{"compound": "scandium monophosphide (ScP)", "space_group": "P63mc", "system": "Sc self-interstitial (Sc_{i})", "method": "ML-DD-RSH-CAM", "remark": "further charges may be stable", "ε(0/+) − E_v [eV]": 1.28}
{"compound": "CdGa2Se2S2", "space_group": "P-1", "system": "antisite Cd on the Ga sublattice (CdGa)", "method": "ML-DFT-HSE06", "remark": "further charges may be stable", "ε(0/+) − E_v [eV]": 0.25}